Estimated by a model fitted to DFT

monoclinic HfO2 [P21/c], Be on Hf's site next to Ta on Hf's site
functional: ML-HSE06 hybrid DFT
remark: shallow levels aren't counted
triple acceptor level (3-/2-) above E_v: 5.54 eV